# ML estimates for real and hypothetical materials

ML-r²SCAN+rVV10 gives Al(001) on B-ended W2B(001) (CuAl2 structure) (remark: this method failed a lab check) a separation work of 3.12 J/m².
ML-r²SCAN+rVV10 predicts that Ca(111) on LiYF4(112) (scheelite structure) (remark: this method failed a lab check) has a separation work of 0.62 J/m².
ML-r²SCAN+rVV10 predicts that Nb (110) on top of Zr-terminated orthorhombic perovskite-structured CaZrO3 (010) (remark: this method failed a lab check) has a separation work of 1.97 J/m².
ML-r²SCAN+rVV10 predicts that CoAl (110) on top of pseudobrookite-structured Ta3N5 (011) (remark: this method failed a lab check) has a separation work of 1.76 J/m².
ML-r²SCAN+rVV10 predicts that Li (110) on top of B-type pentoxide-structured Nb2O5 (110) (remark: this method failed a lab check) has a separation work of 2.21 J/m².
ML-r²SCAN+rVV10 gives Co (0001) on top of B-terminated aluminium diboride-structured NbB2 (0001) (remark: this method failed a lab check) a separation work of 4.35 J/m².
ML-r²SCAN+rVV10 gives La (111) on top of anti-rutile-structured Ti2N (110) (remark: this method failed a lab check) a separation work of 2.57 J/m².
ML-r²SCAN+rVV10 gives Sb (0001) on top of rock salt-structured HfC (001) (remark: this method failed a lab check) a separation work of 0.70 J/m².
ML-r²SCAN+rVV10 gives Pd(001) on CaTiO3(100) (orthorhombic perovskite structure) (remark: this method failed a lab check) a separation work of 1.18 J/m².
ML-r²SCAN+rVV10 gives AgMg (110) on top of scheelite-structured HfGeO4 (001) (remark: this method failed a lab check) a separation work of 1.23 J/m².
ML-r²SCAN+rVV10 gives AgMg(110) on ScB2(10−11) (aluminium diboride structure) (remark: this method failed a lab check) a separation work of 2.03 J/m².
ML-r²SCAN+rVV10 gives CoAl (110) on top of BaO-terminated cubic perovskite-structured BaZrO3 (001) (remark: this method failed a lab check) a separation work of 0.85 J/m².